These calculated values have been blurred a little, so none is exact

{"compound": "alpha-quartz silicon(IV) oxide", "space_group": "P3_221", "system": "defect pair of a vacancy on the silicon sublattice and fluorine on the oxygen site", "method": "approximate HSE06", "binding energy (positive if they attract) (Fermi level at mid-gap) [eV]": 4.4}
{"compound": "monoclinic zirconium oxide", "space_group": "P2_1/c", "system": "defect pair of a vacancy on the oxygen sublattice and carbon on the oxygen site", "method": "approximate HSE06", "binding energy (positive if they attract) (between neutral defects) [eV]": 3.85}
{"compound": "aluminium nitride", "system": "defect pair of magnesium on the aluminum site and boron on the aluminum site", "method": "approximate HSE06", "binding energy (positive if they attract) (Fermi level at mid-gap) [eV]": 0.21}
{"compound": "zinc-blende GaSb", "space_group": "F-43m", "system": "Si on Sb's site next to a vacancy of Sb", "method": "approximate HSE06", "remark": "Si_Sb–v_Sb(-2) can rearrange into a lower defect; the host may rearrange around Si_Sb–v_Sb(-2); Si_Sb–v_Sb can rearrange into a lower defect; v_Sb(-1) can rearrange into a lower defect; v_Sb can rearrange into a lower defect", "binding energy (positive if they attract) (Si_Sb(-1) + v_Sb(-1) → Si_Sb–v_Sb(-2)) [eV]": 0.15}
{"compound": "zinc-blende CdTe", "space_group": "F-43m", "system": "Ag on Cd's site next to a vacancy of Cd", "method": "approximate HSE06", "remark": "Ag_Cd–v_Cd can rearrange into a lower defect", "binding energy (positive if they attract) (between neutral defects) [eV]": 0.52}
{"compound": "elemental silicon", "system": "defect pair of a substitutional sulfur dopant and a substitutional bismuth dopant", "method": "approximate HSE06", "binding energy (positive if they attract) (Fermi level at the conduction band's bottom) [eV]": 1.52}
{"compound": "ZrSiO4", "space_group": "I41/amd", "system": "La on Zr's site next to N on O's site", "method": "approximate HSE06", "remark": "La_Zr–N_O(+3) may not be converged; the host may rearrange around La_Zr–N_O(+3); the host may rearrange around N_O(+4)", "binding energy (positive if they attract) (La_Zr(-1) + N_O(+4) → La_Zr–N_O(+3)) [eV]": 1.32}
{"compound": "baddeleyite-type hafnium dioxide", "system": "defect pair of copper at an interstitial site and lutetium on the hafnium site", "method": "approximate HSE06", "binding energy (positive if they attract) (Lu_Hf(-1) + Cu_i(+2) → Lu_Hf–Cu_i(+1)) [eV]": 0.51}
{"compound": "α-aluminium oxide", "space_group": "R-3c", "system": "defect pair of silicon on the aluminum site and nitrogen on the oxygen site", "method": "approximate HSE06", "binding energy (positive if they attract) (between neutral defects) [eV]": 5.74}
{"compound": "fluorite calcium difluoride", "system": "defect pair of hydrogen at an interstitial site and sodium on the calcium site", "method": "approximate HSE06", "binding energy (positive if they attract) (Na_Ca(0) + H_i(+1) → Na_Ca–H_i(+1)) [eV]": 0.6}
{"compound": "wurtzite GaN", "space_group": "P63mc", "system": "Mn on Ga's site next to interstitial Be", "method": "approximate HSE06", "binding energy (positive if they attract) (Mn_Ga(0) + Be_i(+2) → Mn_Ga–Be_i(+2)) [eV]": 0.48}
{"compound": "bixbyite indium sesquioxide", "space_group": "Ia-3", "system": "defect pair of zinc on the indium site and gallium on the indium site", "method": "approximate HSE06", "remark": "the host may rearrange around Ga_In–Zn_In(+1); the host may rearrange around Zn_In(+1)", "binding energy (positive if they attract) (Ga_In(0) + Zn_In(+1) → Ga_In–Zn_In(+1)) [eV]": 0.14}
{"compound": "zinc monoxide", "system": "defect pair of silicon on the zinc site and silver on the zinc site", "method": "approximate HSE06", "binding energy (positive if they attract) (Fermi level at the valence band's top) [eV]": 0.09}
{"compound": "4H-carborundum", "system": "defect pair of nitrogen on the carbon site and fluorine on the carbon site", "method": "approximate HSE06", "binding energy (positive if they attract) (F_C(-1) + N_C(+1) + e⁻ → F_C–N_C(-1)) [eV]": 1.28}
{"compound": "zincblende SiGe", "system": "defect pair of oxygen at an interstitial site and phosphorus on the silicon site, long-range-ordered alloy", "method": "approximate HSE06", "remark": "P_Si–O_i(+1) can rearrange into a lower defect; P_Si(+1) can rearrange into a lower defect", "binding energy (positive if they attract) (P_Si(+1) + O_i(0) → P_Si–O_i(+1)) [eV]": 0.39}
{"compound": "alpha-quartz germanium oxide", "system": "defect pair of a vacancy on the oxygen sublattice and aluminum on the germanium site", "method": "approximate HSE06", "binding energy (positive if they attract) (Fermi level at mid-gap) [eV]": 1.27}
{"compound": "zinc monoselenide", "system": "defect pair of a vacancy on the selenium sublattice and indium on the zinc site", "method": "approximate HSE06", "binding energy (positive if they attract) (between neutral defects) [eV]": 1.32}
{"compound": "diamond (carbon)", "system": "defect pair of a substitutional nitrogen dopant and a substitutional germanium dopant", "method": "approximate HSE06", "binding energy (positive if they attract) (Ge_C(0) + N_C(+1) → Ge_C–N_C(+1)) [eV]": 1.34}
{"compound": "InGaZnO4", "space_group": "P2/m", "system": "interstitial H next to interstitial O, an ordered alloy", "method": "approximate HSE06", "binding energy (positive if they attract) (H_i(+1) + O_i(0) → H_i–O_i(+1)) [eV]": 0.07}
{"compound": "germanium", "system": "defect pair of a substitutional sulfur dopant and a substitutional nitrogen dopant", "method": "approximate HSE06", "binding energy (positive if they attract) (N_Ge(0) + S_Ge(+1) → N_Ge–S_Ge(+1)) [eV]": 2.45}
{"compound": "zincblende zinc(II) sulfide", "space_group": "F-43m", "system": "defect pair of a vacancy on the sulfur sublattice and aluminum on the zinc site", "method": "approximate HSE06", "binding energy (positive if they attract) (Al_Zn(+1) + v_S(0) → Al_Zn–v_S(+1)) [eV]": -0.48}
{"compound": "hafnium zirconate", "space_group": "Pc", "system": "defect pair of tungsten on the hafnium site and lanthanum on the hafnium site, long-range-ordered alloy", "method": "approximate HSE06", "binding energy (positive if they attract) (La_Hf(-1) + W_Hf(+2) → La_Hf–W_Hf(+1)) [eV]": 0.34}
{"compound": "h-boron nitride", "space_group": "P6_3/mmc", "system": "defect pair of a nitrogen-on-boron antisite defect and aluminum on the boron site", "method": "approximate HSE06", "remark": "N_B(+2) may not be converged", "binding energy (positive if they attract) (Al_B(0) + N_B(+2) → Al_B–N_B(+2)) [eV]": 0.43}
{"compound": "gallium monoarsenide", "system": "defect pair of silicon on the arsenic site and selenium on the arsenic site", "method": "approximate HSE06", "binding energy (positive if they attract) (Fermi level at the conduction band's bottom) [eV]": 0.24}